Estimated by a model fitted to DFT

estimated HSE06 run on HfZrO₄ (hafnium zirconate) [Pc], Sr atom occupying a Hf lattice site paired with Hf on the Zr site, compositionally ordered alloy finished: binding energy of the complex ((Hf_Zr-Sr_Hf)⁺² from Hf_Zr⁰ + Sr_Hf⁺², energy cost of separating the pair) = 0.07 eV
ML-HSE06 run on bixbyite yttrium(III) oxide, S hopping between interstitial positions, -2 charge state finished: migration barrier = 1.62 eV
surrogate HSE06 run on elemental silicon-I, interstitial Co atom paired with a S substitutional (remark: shallow levels aren't counted) finished: donor ionization energy (+1/0) = 0.13 eV
ML-estimated HSE06 run on monoclinic gallia, interstitial N atom paired with a W atom occupying a Ga lattice site finished: binding energy of the complex ((W_Ga-Nᵢ)⁺¹ from W_Ga⁺¹ + Nᵢ⁰, energy cost of separating the pair) = 1.2 eV
ML-estimated HSE06 run on wurtzite zinc monoxide [P6₃mc], interstitial Cu atom paired with an Al atom occupying a Zn lattice site finished: binding energy of the complex ((Al_Zn-Cuᵢ)⁺³ from Al_Zn⁺¹ + Cuᵢ⁺², energy cost of separating the pair) = -1.14 eV
estimated HSE06 run on hexagonal boron nitride, Cl atom occupying a N lattice site paired with a Cl atom occupying a N lattice site finished: binding energy of the complex ((Cl_N-Cl_N)⁻¹ from Cl_N⁻¹ + Cl_N⁰, energy cost of separating the pair) = 1.36 eV
surrogate r2SCAN run on corundum aluminium oxide, O-vacancy-assisted migration of O-site Se, neutral finished: migration barrier = 4.97 eV
ML-predicted HSE06 run on monoclinic zirconium oxide [P2₁/c], interstitial Mn atom paired with a Hf atom occupying a Zr lattice site finished: binding energy of the complex ((Hf_Zr-Mnᵢ)⁺³ from Hf_Zr⁰ + Mnᵢ⁺³, energy cost of separating the pair) = 0.1 eV
estimated HSE06 run on rutile tin(IV) oxide, Nb atom occupying a Sn lattice site paired with a Be atom occupying a Sn lattice site finished: binding energy of the complex (Fermi level in the middle of the gap, energy cost of separating the pair) = 1.37 eV
surrogate HSE06 run on B3 aluminium arsenide, interstitial O atom paired with a Nb atom occupying an Al lattice site (remark: shallow levels aren't counted) finished: (+1/0) level relative to the valence band maximum = 1.08 eV
ML-estimated HSE06 run on 4H-carborundum, C vacancy paired with a P atom occupying a C lattice site (remark: shallow levels aren't counted) finished: (+1/0) level relative to the valence band maximum = 2.06 eV
ML-estimated HSE06 run on bixbyite indium sesquioxide, interstitial F atom paired with an interstitial C atom finished: binding energy of the complex ((Cᵢ-Fᵢ)⁺² from Cᵢ⁺³ + Fᵢ⁻¹, energy cost of separating the pair) = 1.41 eV
estimated HSE06 run on argutite (germanium oxide), Zr atom occupying a Ge lattice site paired with a B atom occupying a Ge lattice site (remark: shallow levels aren't counted) finished: (+1/0) level relative to the valence band maximum = 0.19 eV
estimated HSE06 run on β-trisilicon tetranitride [P6₃/m], N vacancy paired with a N vacancy (remark: shallow levels aren't counted) finished: (-2/-3) level relative to the valence band maximum = 5.35 eV
ML-predicted HSE06 run on antiferrodistortive strontium titanium oxide, Zr atom occupying a Sr lattice site paired with an Al atom occupying a Ti lattice site (remark: shallow levels aren't counted) finished: (+3/+1) level relative to the valence band maximum = 0.36 eV
ML-predicted HSE06 run on wurtzite aluminium nitride [P6₃mc], Sr atom occupying an Al lattice site paired with a Si atom occupying an Al lattice site (remark: shallow levels aren't counted) finished: (+1/0) level relative to the valence band maximum = 0.87 eV
ML-estimated r2SCAN run on hcp cobalt metal, Co-vacancy-assisted migration of Co-site P finished: migration barrier = 0.85 eV
estimated HSE06 run on hafnon (hafnium(IV) silicate), O vacancy paired with a Nb atom occupying a Si lattice site finished: binding energy of the complex ((Nb_Si-V_O)⁻¹ from Nb_Si⁻¹ + V_O⁰, energy cost of separating the pair) = 1.96 eV
ML-predicted HSE06 run on wurtzite gallium mononitride, N interstitial paired with a Na atom occupying a Ga lattice site (remark: shallow levels aren't counted) finished: (+1/0) level relative to the valence band maximum = 1.24 eV
surrogate HSE06 run on zinc-blende GaAs [F-43m], Si on Ga's site next to interstitial Cr (remark: shallow levels aren't counted) finished: (+2/+1) level's depth below the conduction band minimum = 0.8 eV
ML-estimated HSE06 run on HfO₂ (hafnium dioxide) [Pca2₁], interstitial vanadium atom paired with a Mg atom occupying a Hf lattice site finished: binding energy of the complex ((Mg_Hf-vanadiumᵢ)⁺³ from Mg_Hf⁰ + vanadiumᵢ⁺³, energy cost of separating the pair) = 1.15 eV
ML-predicted r2SCAN run on zinc-blende boron monoarsenide, B-vacancy-assisted migration of B-site Re, -1 charge state finished: migration barrier = 3.52 eV
ML-predicted HSE06 run on 2H-MoS2 [P63/mmc], Ca on Mo's site next to Nb on Mo's site (remark: shallow levels aren't counted) finished: (-1/-2) level relative to the valence band maximum = 0.7 eV
estimated HSE06 run on ZrSiO₄ (zirconium(IV) silicate) [I4₁/amd], Si interstitial paired with an O interstitial finished: binding energy of the complex ((Oᵢ-Siᵢ)⁻² from Oᵢ⁻² + Siᵢ⁰, energy cost of separating the pair) = 0.95 eV
surrogate r2SCAN run on ordered zinc-blende As₂GaIn, I hopping between interstitial positions, -1 charge state finished: migration barrier = 0.79 eV
ML-predicted HSE06 run on zinc-blende SiGe [F-43m], S on Si's site next to interstitial F, an ordered alloy (remark: shallow levels aren't counted) finished: donor ionization energy (+1/0) = 0.28 eV
estimated r2SCAN run on zinc-blende ZnS, Zn-vacancy-assisted migration of Zn-site Be, -2 charge state finished: migration barrier = 1.53 eV
estimated HSE06 run on cubic diamond (carbon), interstitial K atom paired with an interstitial F atom finished: binding energy of the complex ((Fᵢ-Kᵢ)⁰ from Fᵢ⁻¹ + Kᵢ⁺¹, energy cost of separating the pair) = 1.59 eV
ML-estimated HSE06 run on sinoite (disilicon dinitride oxide), Cl atom occupying a N lattice site paired with an Al atom occupying a Si lattice site (remark: shallow levels aren't counted) finished: (+1/-1) level relative to the valence band maximum = 4.46 eV
surrogate HSE06 run on InGaZnO4 [P2/m], Al on Ga's site next to Si on O's site, an ordered alloy finished: binding energy of the complex ((Al_Ga-Si_O)⁻² from Al_Ga⁰ + Si_O⁻², energy cost of separating the pair) = -0.18 eV
ML-estimated r2SCAN run on diamond-cubic germanium, Ni hopping between interstitial positions, +1 charge state finished: migration barrier = 0.16 eV
ML-predicted r2SCAN run on hexagonal lanthanum(III) oxide, Cl hopping between interstitial positions, +1 charge state finished: migration barrier = 1.2 eV